Estimates, from a fitted model

# ML-estimated band gap [eV]; ML-estimated Debye temperature Θ_D [K]; ML-estimated enthalpy of formation ΔH_f [eV/atom]; ML-estimated shear modulus G [GPa]; ML-estimated thermal conductivity κ [W/mK]
TmO₆SbCu₂, 2.44 428 -1.9 63 3.03
Cs₂ZrI₄Br₂, 2.39 113 -1.6 6.8 0.420
Au₂Ti₂O₇, 2.13 344 -1.8 52 4.68
Be0.25Ba0.75Se, 2.98 212 -1.9 23 1.29
VAg(BrO₄)₂, 2.20 252 -0.49 17 0.99
ZrBe₃B₆PtC₈, 1.22 752 -0.20 140 23.2
Cu₀.₄₀₃₂Ag₀.₀₁₆₈Sb₂Se₃, 0.86 182 -0.25 16 0.91
TeFeS0.06O3.94, 2.48 344 -1.4 35 2.48
Li₀.₇₉Ag₀.₂₁GaS₂, 3.38 319 -1.1 23 2.44
Ga₆CuTe₁₀, 1.01 207 -0.43 20 2.45
Ba₀.₂Fe₀.₈Se, 0.54 210 -0.77 18 1.33
Co4Sb4As2O19, 2.39 468 -1.5 62 5.6
Dy2MnNiS6, 0.79 298 -1.5 37 1.36
In₀.₂Ga₀.₈As₀.₄₈N₀.₅₂, 0.96 375 -0.30 54 7.0
ordered Cu₃Si₀.₅Ge₀.₅S₄, 1.75 340 -0.45 34 2.21
La₂BrPbF₇, 5.46 262 -3.6 29 1.14